Machine-learning estimates, not calculations

{"formula": "Ta₅Si₃ (211) on a MgCu₂ (100) substrate", "xc": "ML-estimated r2SCAN+rVV10", "work of separation [J/m²]": 3.26}
{"formula": "Fd-3m SrPd2(111) on R-3m Cs2O(0001)", "xc": "ML-estimated r2SCAN+rVV10", "remark": "this method failed a lab check: work of separation", "work of separation [J/m²]": 0.34}